{"compound": "La₅O₂", "space_group": "C2/c, no. 15", "method": "ML-DFT-LDA", "bulk modulus [GPa]": 53}
{"compound": "Sr₃Y₂MgCdO₈", "space_group": "C2, no. 5", "method": "ML-r2SCAN meta-GGA", "bulk modulus [GPa]": 116}
{"compound": "Cu2PoO4", "space_group": "I41/a", "system": "neutral O vacancy, O-rich", "method": "ML-r2SCAN meta-GGA", "E_form [eV]": 2.33}
{"compound": "Zn₅Ga₃", "space_group": "Cmmm, no. 65", "system": "(110)-oriented surface", "method": "ML-r2SCAN meta-GGA", "workfunction [eV]": 4.27}